{"compound": "AgRu4Y5(100) slab", "space_group": "P4/mmm", "method": "ML-r2SCAN", "electron work function [eV]": 3.41}
{"compound": "Th2BiNaO6", "space_group": "Pmn21", "method": "ML-GW (G₀W₀@r2SCAN)", "estimated Eg [eV]": 4.57}
{"compound": "largely disordered BeW on an amorphous ZrO2 substrate, with 7 interfacial O atoms per nm²", "method": "ML-r2SCAN", "remark": "a learned potential made the glass", "unrelaxed interfacial separation energy per unit area [J m-2]": 2.70}
{"compound": "AgTa on amorphous HfO2", "method": "ML-r2SCAN", "remark": "a learned potential made the glass", "unrelaxed interfacial separation energy per unit area [J m-2]": 0.97}
{"compound": "ordered BeTe0.75Se0.25", "space_group": "P-4m2", "system": "substitutional lithium on the beryllium site (LiBe)", "method": "ML-DD-RSH-CAM", "remark": "further charges may be stable", "E(−1/0) - E_VBM [eV]": 0.10}
{"compound": "1L-ZrNCl on a Pb(110) electrode", "method": "ML-r2SCAN+rVV10", "unrelaxed separation energy per unit area [J m-2]": 0.31}
{"compound": "ErSrTl", "space_group": "P63mc", "method": "ML-PBEsol", "electron-phonon resistivity at 300 K [micro-ohm cm]": 58}
{"compound": "amorphous Sb65Be35 oxynitride with 14% N", "method": "ML-r2SCAN", "remark": "a learned potential made the glass", "estimated band gap Eg including band-tail states [eV]": 2.34}
{"compound": "Rh12Cu3In3Al4Mg8", "space_group": "P3m1", "method": "ML-r2SCAN", "Drude plasma energy ħΩ_p [eV]": 4.22}
{"compound": "Ta8BCN2", "space_group": "P3m1", "method": "ML-r2SCAN", "estimated Eg [eV]": 0.00}
{"compound": "amorphous As57Ge10Te28Se5", "method": "an ML model of a learned potential", "mass density [g/cm3]": 4.95}
{"compound": "Nb3LaC2", "space_group": "P63/mmc", "system": "(0001) surface", "method": "ML-RPBE", "E_ads(H) from RPBE [eV]": -0.96}
{"compound": "LiCl(100)/Sb2Te(0001) interface, fit 2", "method": "ML-r2SCAN+rVV10", "remark": "this method failed a lab check", "work of separation (WoS) [J m-2]": 0.24}
{"compound": "1L-BiOI on an Ag(100) electrode", "method": "ML-r2SCAN+rVV10", "unrelaxed separation energy per unit area [J m-2]": 0.50}
{"compound": "Ca2Tl2KF7", "space_group": "I4/mmm", "method": "ML-r2SCAN", "electron effective mass m* [m_e]": 0.70}
{"compound": "NaZnInTe3", "space_group": "Cm", "system": "Li on Zn's site", "method": "ML-r2SCAN+rVV10 with HSE06 band edges", "remark": "further charges may be stable", "E(−1/0) - E_VBM [eV]": 0.12}